Estimates from a network trained on simulations for known or invented materials

We ran ML-HSE on rhombohedral ordered Ba₀.₉₃₇₅Sr₀.₀₆₂₅Hf₀.₂₅Zr₀.₇₅O₃ (space group R3m) and found that its volume is 14.7 Å³ per atom.